These calculated values have been blurred a little, so none is exact.

Result for Rh(001) on top of Ga₂O₃(010) (β-gallia structure), approximate r²SCAN+rVV10 with HSE06 band edges level, electron barrier: about 1.62 eV.
This section concerns interstitial bromine (Brᵢ) diffusion in gallium oxide (C2/m, monoclinic, β-phase, q=-1) (remark: In r2SCAN a form with the displaced host atom further from the guest, or the host further rearranged, lies up to 0.2 eV below the lowest compact form), whose upper bound on the migration barrier (in all three dimensions) in approximate r2SCAN is 3.17 eV.
Here the transition level above valence band (+1/-1) for Ga on Mg's site next to Ti on Mg's site in MgO (Fm-3m) is given by approximate r2SCAN as 5.4 eV.
The top of the highest hop in which the guest moves obtained with approximate r2SCAN for the manganese–vacancy pair moving on the nickel sublattice in nickel (Fm3̄m, cubic, fcc) is 1.0 eV.
Note that the approximate r²SCAN+rVV10 with HSE06 band edges electron barrier for delafossite PtCoO₂(0001) on rhombohedral Bi₂Te₂Se(0001) (remark: this method failed a lab check: a barrier's change between two metals on one substrate) is about -0.30 eV.
For substitutional chlorine on the oxygen site next to an oxygen self-interstitial in monoclinic zirconia (P2₁/c, monoclinic) (remark: Cl_O–O_i(0) has rearranged away from the named sites), the metastable transition level below conduction band (0/-1) expected from approximate HSE06 is about 3.58 eV.
Going by approximate HSE06, the binding energy (positive if they attract) (Fermi level at the conduction band's bottom) for substitutional germanium on the indium site next to substitutional nitrogen on the oxygen site in bixbyite indium oxide (Ia3̄, cubic) should be about 0.1 eV.
[approximate PBE0] The binding energy (positive if they attract) (S_O(+2) + v_Si(0) → S_O–v_Si(+2)) for substitutional sulfur on the oxygen site next to a silicon vacancy defect in alpha-quartz silica (remark: S_O(+2) may not be converged; the host may rearrange around S_O(+2)) is 12.81 eV.
The table lists the approximate r²SCAN with HSE06 band edges hole barrier for PdGa₅/AlP(001) (remark: this method failed its lab check) as 1.3 eV.
With the approximate HSE06 functional, the binding energy (positive if they attract) (between neutral defects) for C on Ga's site next to C on N's site in wurtzite GaN (P63mc) works out to 4.22 eV.
In the approximate HSE06 + spin-orbit coupling description of Se for Ge in plane 5 (site 3, with 1 Ge and 3 Si as neighbours) at a contact of amorphous Ti0.50(Si,Ge)0.50 on Si0.5Ge0.5, sample 4, the segregation energy from the bulk is -0.62 eV.
For the activation energy of diffusion for Ta migration by the vacancy mechanism in Co (P63/mmc, hcp, on Co's site, paired with a vacancy of Co), the approximate r2SCAN value is 2.70 eV.
Next is Fe on Ga's site next to In on Ga's site in wurtzite GaN (P63mc), where approximate HSE06 puts the transition level above valence band (+1/0) at -0.27 eV.
The transition level above valence band (+1/0) for substitutional iron on the gallium site next to substitutional oxygen on the nitrogen site in wurtzite gallium nitride, according to approximate r2SCAN, is 1.6 eV.
